# Surrogate-model predictions (not calculations)

[ML-r2SCAN+rVV10] C18H32N8O6CuS4 [P-1, no. 2]: electron effective mass m* = 26.2 m_0
[ML-hybrid DFT (HSE06)] ZrZnTeAs2O9 [Cm, no. 8], native O interstitial (remark: further charges may be stable): (+/0) charge transition level above the VBM = 1.15 eV
[ML-r2SCAN+U] CoFe2(P2O7)2 [P21/c, no. 14]: electron effective mass m* = 29 m_0
[ML-r2SCAN+U+rVV10] Mn3In2Br8 [C2/m, no. 12]: electron effective mass m* = 1.68 m_0
[ML-DFT (r2SCAN)] SiO2/HfO2 (amorphous, oxide dipole layer with La/Tm = 50/50, La + Tm dose: 3.6×10¹⁴ atoms/cm²) (remark: a learned potential made the glass; this method failed a lab check; the HfO2 is largely crystalline): threshold-voltage change (ΔV_TH) = -0.456 V
[an ML model of the study of adsorption in HSE06+D4 (starting from r2SCAN's structures)] ScFeGe(101) surface [Pnma, no. 62]: ΔE_ads(CO) at the HSE06-D4 level = -2.56 eV
[an ML model of a learned potential] amorphous Y0.51Si0.37Mg0.12O0.813N0.542: mass density = 4.26 g cm⁻³
[ML-DFT (r2SCAN)] VB2 contact on CdTe (001): γ_int = 1.78 J m⁻²